# Properties predicted by machine learning for materials that may not exist

ML-r2SCAN gives orthorhombic TaMnP (Pnma) (remark: without LO-TO splitting) a highest-frequency Γ mode without LO–TO splitting of 420 cm^-1.
ML-r2SCAN gives triclinic Na2Mg2Al(PO4)3 (P-1) (remark: without LO-TO splitting) a highest-frequency Γ mode without LO–TO splitting of 1173 cm^-1.
ML-r²SCAN+rVV10 predicts that monoclinic KPb2Br5 (remark: without LO-TO splitting) has a highest-frequency Γ mode without LO–TO splitting of 154 cm^-1.
ML-r2SCAN predicts that rhombohedral MnVCrTe6Rh (R3m) (remark: without LO-TO splitting) has a highest-frequency Γ mode without LO–TO splitting of 247 cm^-1.